{"formula": "amorphous As44Mg40Al16 oxide", "xc": "ML-r2SCAN", "remark": "a learned potential made the glass", "energy of formation per atom [eV atom⁻¹]": -2.5}